# Neural-network predictions

compound; space group; theory; remark; result
amorphous 61TiO2-32.1HfO2-7La2O3 (mol%); -; ML-r2SCAN+rVV10; a learned potential made the glass; Young's modulus 122 GPa
Pb6Si2O; P21/c; ML-r2SCAN; -; bulk modulus 24.1 GPa
rhombohedral CaCO3(0001)/hexagonal GaN(0001)B, coincidence cell 3; -; ML-r2SCAN+rVV10; this method failed a lab check; work of separation 1.32 J/m²
fcc Pb(110)/tetragonal GeO2(100); -; ML-r2SCAN+rVV10 with HSE06 band edges; this method failed a lab check; electron barrier -0.16 eV